Machine-learning estimates, not calculations

When the RuAl(100)/AlSb(110) interface is calculated with ML-predicted r2SCAN+rVV10 (remark: this method failed a lab check: work of separation), the work of separation is 3.84 J m-2.
We ran ML-predicted r2SCAN+rVV10 on the Ti(0001)/TiB(001) interface and found that its work of separation is 5.34 J m-2.
When the PtSb(101̄0)/BAs(110) interface is calculated with ML-predicted r2SCAN+rVV10 (remark: this method failed a lab check: work of separation), the work of separation is 0.67 J m-2.
We ran ML-predicted r2SCAN+rVV10 on Fd-3m Bi2Ir2O7(110) on F-43m InAs(110) (remark: this method failed a lab check: work of separation) and found that its work of separation is 1.14 J m-2.
We ran ML-predicted r2SCAN+rVV10 on the ZrSi₂(010)/TlBr(100) interface (remark: this method failed a lab check: work of separation) and found that its work of separation is 0.92 J m-2.
We ran ML-predicted r2SCAN+rVV10 on the PtTe(0001)/LaNbO₄(110) interface (remark: this method failed a lab check: work of separation) and found that its work of separation is 0.54 J m-2.
When the MoSi₂(001)/ZrB₁₂(100) interface is calculated with ML-predicted r2SCAN+rVV10, the work of separation is 3.24 J m-2.
When P-3m1 Ge2As2Te5(0001) on Fm-3m Li2Te(111) is calculated with ML-predicted r2SCAN+rVV10, the work of separation is 0.3 J m-2.
We ran ML-predicted r2SCAN+rVV10 on the Na(110)/PbF₂(110) interface (remark: this method failed a lab check: work of separation) and found that its work of separation is 0.61 J m-2.
We ran ML-predicted r2SCAN+rVV10 on the Ta₂N(101̄0)/SrCaSn(100) interface (remark: this method failed a lab check: work of separation) and found that its work of separation is 1.84 J m-2.
We ran ML-predicted r2SCAN+rVV10 on the ZrB₂(0001)/Fe₃Al(100) interface and found that its work of separation is 5.77 J m-2.
When Cmcm VB(010) on Pm-3m CuAu3(100) is calculated with ML-predicted r2SCAN+rVV10, the work of separation is 4.05 J m-2.
We ran ML-predicted r2SCAN+rVV10 on the rhombohedral GeTe(112̄0)/SrMg₂N₂(101̄1) interface and found that its work of separation is 0.6 J m-2.
We ran ML-predicted r2SCAN+rVV10 on P63/mmc Tl(10-11) on P63/mmc C(0001) and found that its work of separation is 0.39 J m-2.
When Mg(0001) on zircon-structured ZrSiO₄(100) is calculated with ML-predicted r2SCAN+rVV10 (remark: this method failed a lab check: a work of adhesion's change between two substrates), the work of separation is 0.94 J m-2.
When the Co₂MnSn(100)/ZrSi₂(010) interface is calculated with ML-predicted r2SCAN+rVV10, the work of separation is 4.4 J m-2.